# Surrogate-model predictions

When Cl on O's site in Pr2Si2O7 [P21/c] (in the growth that favours it most) is calculated with ML-r2SCAN with HSE06 band edges (remark: further charges may be stable), the formation energy with Fermi level in mid gap is 1.41 eV.
When F incorporated on the O sublattice (F$_{O}$) in AuNa$_{3}$O$_{3}$ [P4$_{2}$/mnm, no. 136] (at the chemical potential limit most favorable to the defect) is calculated with ML-r2SCAN with HSE06 band edges (remark: further charges may be stable), the formation energy with Fermi level in mid gap is 1.80 eV.
When vanadium incorporated on the Al sublattice in Al$_{5}$P$_{3}$Te$_{3}$ [Cc, no. 9] is calculated with an ML model of the study of a defect (r2SCAN, against HSE06's band edges) (remark: further charges may be stable), the defect's formation energy in mid-gap, under the growth that favours it is 1.23 eV.
When Cl on the Ga site (Cl$_{Ga}$) in ClGaO$_{2}$Sr [C2/m, no. 12] (at the chemical potential limit most favorable to the defect) is calculated with ML-r2SCAN with HSE06 band edges (remark: further charges may be stable), the formation energy with Fermi level in mid gap is 4.11 eV.
When Si incorporated on the Ga sublattice (Si$_{Ga}$) in Ga$_{2}$Ge$_{2}$O$_{8}$Sr [P2$_{1}$/c, no. 14] (at the chemical potential limit most favorable to the defect) is calculated with ML-r2SCAN with HSE06 band edges (remark: further charges may be stable), the formation energy with Fermi level in mid gap is -0.75 eV.
We ran an ML model of the study of a defect (r2SCAN, against HSE06's band edges) on interstitial H (H$_{i}$) in CdInSbTe [R3m, no. 160] (remark: further charges may be stable) and found that its defect's formation energy in mid-gap, under the growth that favours it is 1.46 eV.
When Cl incorporated on the Se sublattice (Cl$_{Se}$) in CdMgSeTe [R3m, no. 160] (at the chemical potential limit most favorable to the defect) is calculated with ML-r2SCAN+rVV10 with HSE06 band edges (remark: further charges may be stable), the formation energy with Fermi level in mid gap is 0.75 eV.
We ran ML-r2SCAN+rVV10 with HSE06 band edges on interstitial Ni (Ni$_{i}$) in MgSe$_{2}$Zn [P3m1, no. 156] (at the chemical potential limit most favorable to the defect) (remark: further charges may be stable) and found that its formation energy with Fermi level in mid gap is 1.56 eV.